Estimated by a model fitted to DFT

Compound & Space group & Case & Functional & Remark & Result \\
\hline
monoclinic ZrO2 & P21/c & N on O's site next to Te on O's site & ML-HSE06 & shallow levels aren't counted & thermodynamic +1/-1 level above the valence band 2.67 eV \\
zinc-blende AlAs & - & Ti_Al substitutional defect directly beside the F interstitial & ML-HSE06 & shallow levels aren't counted & (+2/0) level measured from the valence band maximum 0.15 eV \\
Hf0.5Zr0.5O2 in hafnia's polar orthorhombic form, with Hf and Zr in alternate (001) planes & - & C_O substitutional defect adjacent to an interstitial Fe atom & estimated HSE06 & shallow levels aren't counted & ε(-2/-4) − E_V 5.54 eV \\
sinoite (Si2N2O) & - & H at an interstitial site with S substituting for N as its nearest neighbour & surrogate HSE06 & shallow levels aren't counted & 0/-2 level relative to the VBM 5.98 eV \\